Approximate values from a learned model for possibly hypothetical materials (not simulated directly).

ML-r2SCAN run on Hf3GaF15 in R-3c finished: mean LO phonon frequency ωLO = 58.5 meV
ML-r2SCAN+rVV10 and r2SCAN run on SnMg4P4 in P4_2/nmc finished: mean LO phonon frequency ωLO = 38.8 meV
ML-r2SCAN run on MgNdPO in P4mm finished: mean LO phonon frequency ωLO = 44.3 meV
ML-r2SCAN run on TiSc2O5 in Cmc2_1 finished: mean LO phonon frequency ωLO = 85.6 meV